README: all listed values are machine-learned estimates of what the stated method would give and should not be cited as calculations or measurements. Some random noise has been added.

System: the tin(100)-on-platinum silicide (111) (MnP type) interface carrying an amount of Mg equivalent to 0.50 ML (remark: this method has passed no lab check, and failed one on pairs that react); functional: ML-predicted r2SCAN+rVV10; work of separation (relaxed separated slabs minus the joined interface, per unit area, with the impurity on its preferred side): 1.6 J m-2.
We report the ML-predicted hybrid DFT (HSE06) binding energy for neutral defects (> 0 is attractive) for a Co–Li defect pair (Co<sub>i</sub>–Li<sub>Si</sub>) in silicon-I as about 2.50 eV.
Note that the ML-predicted hybrid DFT (HSE06) Eb (> 0 is attractive) for neutral defects for the complex formed by the O interstitial and the C interstitial in germanium is 0.7 eV.
At the ML-predicted hybrid DFT (HSE06) level, the binding energy (positive if they attract) (between neutral defects) for the Ta_i-In_Al complex in 2H-AlN is 0.80 eV.
Result for the Fe-Ru pair (Fe_i–Ru_Zr) in baddeleyite (zirconium dioxide), ML-predicted hybrid DFT (HSE06) level, complex binding energy (energy cost of separating the pair) for neutral defects: 4.76 eV.
Entry for germanium dioxide (100) (rutile structure) coated with gold(001), with 5.3e14 F atoms per square centimetre at the boundary (remark: not checked against measurements): ML-predicted DFT (r2SCAN) relaxed work of separation = 1.0 J m-2.
In the case of diamond-cubic germanium (Fd-3m) containing the Ti_i defect attached to a single SV defect, the capture energy (drop in energy on adding one neutral interstitial to the neutral cluster) from ML-predicted hybrid DFT (HSE06) is 3.03 eV.
If you need the sequential binding energy (energy with which the preformed neutral cluster holds one further neutral interstitial) for the Sb4V complex in germanium (Ge) after capturing the Ta_i defect, ML-predicted hybrid DFT (HSE06) gives 1.21 eV.
Property: relaxed interfacial work of separation; system: the silver(001)/hafnium carbide (001) (rock salt type) junction incorporating N at 0.92 monolayer coverage (remark: not checked against measurements); ML-predicted DFT (r2SCAN) value: about 0.9 J m-2.
System: interstitial Al next to interstitial Na in wurtzite AlN (P63mc); functional: ML-predicted hybrid DFT (HSE06); pairing energy for neutral defects (positive means attraction): about 1.1 eV.
The table lists the ML-predicted hybrid DFT (HSE06) association energy (> 0 is attractive) for neutral defects for the (S_O + Zr_Si) complex in alpha-quartz SiO2 as 0.5 eV.
